Rough figures, taken from calculations and perturbed at random

When Ga on Al's site next to Zn on Al's site in alpha-Al2O3 [R-3c] is calculated with approximate HSE06 hybrid DFT, the binding energy (positive if they attract) (Ga_Al(0) + Zn_Al(+1) → Ga_Al–Zn_Al(+1)) is 0.24 eV.

When a vacancy–Hf defect pair (V_In–Hf_In) in bixbyite In2O3 is calculated with approximate HSE06 hybrid DFT (remark: the host may rearrange around Hf_In–v_In(+1)), the binding energy (positive if they attract) (Hf_In(+1) + v_In(0) → Hf_In–v_In(+1)) is 0.44 eV.

When a vacancy–F defect pair (V_Hf–F_O) in ordered Hf0.5Zr0.5O2 [Pc, No. 7] (an ordered alloy) is calculated with approximate HSE06 hybrid DFT (remark: F_O–v_Hf(+1) can rearrange into a lower defect; the host may rearrange around F_O–v_Hf(+1); F_O–v_Hf can rearrange into a lower defect; v_Hf(0) can rearrange into a lower defect; the host may rearrange around v_Hf(0); v_Hf can rearrange into a lower defect), the binding energy (positive if they attract) (F_O(+1) + v_Hf(0) → F_O–v_Hf(+1)) is 0.25 eV.

When a Mg–F defect pair (Mg_Hf–F_O) in monoclinic HfO2 is calculated with approximate HSE06 hybrid DFT (remark: the host may rearrange around F_O–Mg_Hf(+1)), the binding energy (positive if they attract) (F_O(+1) + Mg_Hf(0) → F_O–Mg_Hf(+1)) is 0.55 eV.

We ran approximate HSE06 hybrid DFT on a vacancy–N defect pair (V_Si–N_C) in 4H-SiC [P63mc, No. 186] (remark: N_C–v_Si can rearrange into a lower defect; v_Si can rearrange into a lower defect) and found that its binding energy (positive if they attract) (N_C(+1) + v_Si(-3) → N_C–v_Si(-2)) is 2.99 eV.

When a vacancy–vacancy defect pair (V_O–V_O) in anatase TiO2 [I41/amd, No. 141] is calculated with approximate HSE06 hybrid DFT, the binding energy (positive if they attract) (between neutral defects) is -0.51 eV.

We ran approximate HSE06 hybrid DFT on a H–Si defect pair (H_i–Si_Sc) in cubic Sc2O3 [Ia-3, No. 206] and found that its binding energy (positive if they attract) (Si_Sc(+1) + H_i(-1) → Si_Sc–H_i(0)) is 0.33 eV.

We ran approximate HSE06 hybrid DFT on a Bi–B defect pair (Bi_Si–B_Si) in Si-I and found that its binding energy (positive if they attract) (Fermi level at the conduction band's bottom) is 0.39 eV.

We ran approximate HSE06 hybrid DFT on a vacancy of Ga next to interstitial H in zinc-blende GaSb [F-43m] and found that its binding energy (positive if they attract) (between neutral defects) is 2.01 eV.

When a Si–Li defect pair (Si_Ga–Li_Ga) in monoclinic Ga2O3 is calculated with approximate HSE06 hybrid DFT, the binding energy (positive if they attract) (Li_Ga(-2) + Si_Ga(+1) → Li_Ga–Si_Ga(-1)) is 0.79 eV.

When a Mg–Be defect pair (Mg_B–Be_B) in BN [F-43m, No. 216] is calculated with approximate HSE06 hybrid DFT, the binding energy (positive if they attract) (between neutral defects) is 0.75 eV.

We ran approximate HSE06 hybrid DFT on a vacancy–B defect pair (V_N–B_Al) in wurtzite AlN [P63mc, No. 186] (remark: B_Al–v_N can rearrange into a lower defect) and found that its binding energy (positive if they attract) (B_Al(0) + v_N(+3) → B_Al–v_N(+3)) is 2.43 eV.

When C on Ga's site next to Fe on Ga's site in wurtzite GaN [P63mc] is calculated with approximate HSE06 hybrid DFT, the binding energy (positive if they attract) (C_Ga(+1) + Fe_Ga(-1) → C_Ga–Fe_Ga(0)) is 0.74 eV.

We ran approximate HSE06 hybrid DFT on a F–C defect pair (F_O–C_Si) in alpha-quartz SiO2 [P3221, No. 154] (remark: the host may rearrange around F_O(0)) and found that its binding energy (positive if they attract) (C_Si(0) + F_O(0) → C_Si–F_O(0)) is 2.77 eV.

When a H–Zn defect pair (H_i–Zn_Ga) in zinc blende GaAs is calculated with approximate HSE06 hybrid DFT, the binding energy (positive if they attract) (Zn_Ga(-1) + H_i(+1) → Zn_Ga–H_i(0)) is 0.97 eV.

We ran approximate HSE06 hybrid DFT on N on O's site next to Sn on Ga's site in InGaZnO4 [P2/m] (an ordered alloy) (remark: the host may rearrange around N_O–Sn_Ga(+3); the host may rearrange around N_O(+2)) and found that its binding energy (positive if they attract) (N_O(+2) + Sn_Ga(+1) → N_O–Sn_Ga(+3)) is -0.8 eV.

We ran approximate HSE06 hybrid DFT on a Li–Ga defect pair (Li_Mg–Ga_Mg) in periclase (MgO) and found that its binding energy (positive if they attract) (Ga_Mg(+1) + Li_Mg(-1) → Ga_Mg–Li_Mg(0)) is 0.65 eV.

We ran approximate HSE06 hybrid DFT on a Si–O defect pair (Si_Al–O_As) in B3 AlAs and found that its binding energy (positive if they attract) (between neutral defects) is 1.63 eV.

When Ta on Sn's site next to a vacancy of Sn in rutile SnO2 [P42/mnm] is calculated with approximate HSE06 hybrid DFT (remark: the host may rearrange around Ta_Sn–v_Sn(0); Ta_Sn–v_Sn can rearrange into a lower defect; v_Sn(0) can rearrange into a lower defect; the host may rearrange around v_Sn(0); v_Sn can rearrange into a lower defect), the binding energy (positive if they attract) (between neutral defects) is 3.32 eV.

We ran approximate HSE06 hybrid DFT on a Sn–S defect pair (Sn_C–S_C) in cubic diamond (C) and found that its binding energy (positive if they attract) (S_C(+1) + Sn_C(0) → S_C–Sn_C(+1)) is -0.84 eV.

When a N–In defect pair (N_O–In_Sn) in α-SnO is calculated with approximate HSE06 hybrid DFT, the binding energy (positive if they attract) (Fermi level at mid-gap) is -0.16 eV.

We ran approximate HSE06 hybrid DFT on an O–Sb defect pair (O_i–Sb_Si) in zinc blende Si0.5Ge0.5 (an ordered alloy) and found that its binding energy (positive if they attract) (Sb_Si(+1) + O_i(0) + 2 e⁻ → Sb_Si–O_i(-1)) is 0.02 eV.

When a vacancy–Ta defect pair (V_S–Ta_W) in 2H-WS2 is calculated with approximate HSE06 hybrid DFT, the binding energy (positive if they attract) (Ta_W(-1) + v_S(0) → Ta_W–v_S(-1)) is 0.08 eV.

We ran approximate HSE06 hybrid DFT on Al on Ti's site next to La on Sr's site in tetragonal SrTiO3 [I4/mcm] (remark: sensitive to the host's soft mode; the perfect host can distort, which the reference lacks) and found that its binding energy (positive if they attract) (Al_Ti(-1) + La_Sr(+1) → Al_Ti–La_Sr(0)) is -0.04 eV.